Machine-learning estimates, not calculations

3C-SiC, Mn–vacancy pair moving on the Si sublattice, +1 charge state by ML-estimated HSE06 → migration barrier 6.37 eV